Surrogate-model predictions

Calculations on Cu_i-As_O in monoclinic HfO2 with ML-hybrid DFT (HSE06) (remark: shallow levels aren't counted) yield a charge-state transition level (+5/+6) referenced to the VBM of 1.41 eV.
Calculations on Cu_i-B_Si in beta-SiC with ML-estimated hybrid DFT (HSE06) yield a binding energy (neutral pair from neutral constituents, > 0 is attractive) of 3.35 eV.
With ML-predicted hybrid DFT (HSE06), we obtain for Be on Al's site next to C on O's site in α-Al2O3 (space group R-3c) (remark: shallow levels aren't counted) a charge-state transition level (+3/+5) referenced to the VBM of 1.4 eV.